- Ba2Y6Zn5In9Au4 (P31m): ML-r²SCAN predicted band gap 0.00 eV
- AuLa on amorphous ZrO2 with 4.5 O/nm² between them: ML-r²SCAN (remark: a learned potential made the glass; this method failed a lab check) effective work function 3.58 eV
- Sc3LuLa2Te3O18(010) slab (P-1): ML-r2SCAN+U specific surface energy 1.07 J/m²
- ZnCdGe2P4 (I-4), antimony-for-germanium substitution: ML-r2SCAN with HSE06 band edges (remark: further charges may be stable) (0/-1) acceptor level above the valence band 1.65 eV